Estimates, from a fitted model

ML-estimated lattice constant a [Å]
Cr2SbP (P63/mmc): 3.67
La2O2CN2 (P-3m1, no. 164): 4.00
SrNbF6 (P4_2/m, no. 84): 6.8
Ce3GaI3 (Pm-3m, no. 221): 7.6
AlH18Cl3O21 (R-3c, no. 167): 8.6
Nd2SbTe2 (I4/mmm, no. 139): 4.56
Ni2Sn0.9415Ge0.0095 (Fd-3m, no. 227): 6.4
BaRuSO6 (P312): 5.95
HfClSi (P-62m, no. 189): 4.35
Ce0.6825La0.2275Fe4Sb11.97 (Im-3, no. 204): 9.4
NaGdTiO4 (P-42_1m, no. 113): 4.44
Zn0.19In0.81CuTe2 (I-42d, no. 122): 6.28
YBNi3 (P4mm): 4.15
Nd2GaNbO7 (Fd-3m, no. 227): 9.4
YNi4N2 (P42/mnm): 6.9
Ni3Si0.47Sb0.53 (I-4, no. 82): 4.98
Dy2Ni2In0.41Ga0.59 (P4/mbm): 7.5
CeB5.7C0.0273N0.0017 (Pm-3m, no. 221): 4.13
MnGe5As (P4/mmm, no. 123): 5.24
Zr0.8V0.2 (P6/mmm): 6.3
Nd2Mn3Ag9P7 (P-6): 9.8
PdNb2O6 (P321, no. 150): 5.61
Rb2Mo9Se11 (R-3, no. 148): 9.5
Cu0.98Ni0.02H4N2 (I41/acd): 10.0
Sc0.33Nb0.67Fe2 (P6_3/mmc, no. 194): 5.03
SmNiIn5 (P4/mmm, no. 123): 4.54
NbRh2Pb (Fm-3m, no. 225): 5.93
Fe8Pb41 (R-3, no. 148): 9.2
Hg3AsBr3 (P-3m1): 9.2
Mo0.2Nb0.2Ta0.2Ti0.2W0.2Si1.4B0.6 (P6_222, no. 180): 5.25
CoZnTa4O8 (Fd-3m, no. 227): 9.1
AlCo3N (Pm-3m, no. 221): 3.65